{"compound": "Tl(CH3TeP)2(HCTe2)3", "space_group": "C2", "method": "ML-r2SCAN", "remark": "without LO-TO splitting", "top zone-centre optical mode [cm^-1]": 3004}
{"compound": "LiTa6RuAu2", "space_group": "Pmm2", "system": "(112) surface", "method": "ML-r2SCAN", "E_vac − EF [eV]": 4.1}
{"compound": "monolayer SnSe on Co(0001)", "method": "ML-r2SCAN+rVV10", "unrelaxed work of separation W_sep [J m-2]": 2.3}
{"compound": "BaBiAsO6", "space_group": "C2", "method": "ML-HSE06", "estimated Eg [eV]": 3.1}
{"compound": "bilayer AcAgP2S6", "method": "ML-r2SCAN+rVV10", "remark": "this method failed a lab check", "ideal work of separation [J m-2]": 0.26}
{"compound": "CaMg2As2", "space_group": "P-3m1", "system": "Al on Mg's site", "method": "ML-DD-RSH-CAM", "remark": "further charges may be stable", "(+/0) thermodynamic transition level above the valence band edge [eV]": 2.1}
{"compound": "ordered Mg0.5Zn0.5Al2SiN4", "space_group": "P4", "method": "ML-r2SCAN", "high-frequency dielectric constant ε∞ (r2SCAN)": 4.3}
{"compound": "PbZn5S6 (lead zinc sulfide)", "space_group": "C2/m", "method": "ML-r2SCAN+rVV10", "modulus of rigidity (G) [GPa]": 30}